| Crystal | Space group | Method | Enthalpy of formation [eV per atom] |
|---|---|---|---|
| KLiNd2Mo4O16 | C2/c | ML-DFT-PBEsol | -2.5 |